1. monoclinic Ir₅Ta₉O₃₀ (space group C2, #5): ML-DFT-r2SCAN static dielectric constant 31.9
2. tetragonal Sr₃Cu₂Fe₂O₅Te₂ (space group I4/mmm, #139): ML-r2SCAN and PBEsol+U static dielectric constant 25.2
3. monoclinic ordered Sr₂.₅Ca₀.₅ZrO₅ (space group P2₁, #4): ML-DFT (LDA) static dielectric constant 20.8
4. Hg2RuO4 (space group C2/c): ML-r2SCAN and r2SCAN+rVV10 static dielectric constant 15.5
5. orthorhombic MgGaScO₄ (space group Imma, #74): ML-DFT-r2SCAN static dielectric constant 11.9
6. Cs2MnTe2 (space group Ibam): ML-r2SCAN+rVV10 and HSE06 static dielectric constant 7.0
7. orthorhombic CdAl₃SnAs₅ (space group C222, #21): ML-DFT-r2SCAN static dielectric constant 12.2
8. Nb2Sb5Os3O5 (space group Cc): ML-DFT-r2SCAN static dielectric constant 27.1
9. monoclinic BaSr₃Hf₂O₇S (space group C2/m, #12): ML-DFT-r2SCAN static dielectric constant 23.6
10. Ge3TiNb4O12N4 (space group P1): ML-DFT-HSE06 static dielectric constant 21.6
11. monoclinic BiSnF₇ (space group P2₁, #4): ML-DFT-r2SCAN static dielectric constant 10.8
12. monoclinic SrLaMnVO₆ (space group P2₁, #4): ML-r2SCAN, with HSE06's ε∞ static dielectric constant 37.6
13. CdZnF4 (space group Pnma): ML-DFT-r2SCAN static dielectric constant 9.3
14. tetragonal CaBe₂Al₂N₄ (space group P4/m, #83): ML-DFT-r2SCAN static dielectric constant 15.0
15. rhombohedral LuZn₂CoMo₂O₁₁ (space group R3m, #160): ML-r2SCANh static dielectric constant 13.0
16. Sc2In3Ga3N8 (space group P21/m): ML-DFT-r2SCAN static dielectric constant 16.3